Estimates, from a fitted model

# ML-estimated lattice contribution to the thermal conductivity [W/(m K)]; ML-estimated hardness [GPa]; ML-estimated enthalpy of formation from the elements [eV per atom]; ML-estimated atomic volume [Å³/atom]; ML-estimated coefficient of thermal conductivity [W/(m K)]
CsCSe2N4: 1.04, 1.18, 0.14, 21.2, 1.5
Sr0.94Fe4Sb8.456Ge3.624: 1.71, 4.40, -0.18, 21.6, 1.7
RuGe3: 3.24, 5.8, -0.20, 16.47, 3.9
FeSb2As: 3.23, 4.35, -0.12, 20.5, 2.9
SmGd2P2: 4.73, 3.67, -1.48, 24.9, 5.4
FePt0.83Ge0.17: 2.85, 4.12, -0.26, 13.80, 13
Ho2FeGe2: 3.77, 6.2, -0.76, 19.81, 1.9
BaAs2Au4: 0.85, 1.72, -0.40, 21.8, 9